{"compound": "Cs2KCo3O6", "space_group": "P2_1/c", "method": "ML-r²SCAN", "predicted band gap Eg [eV]": 0.90}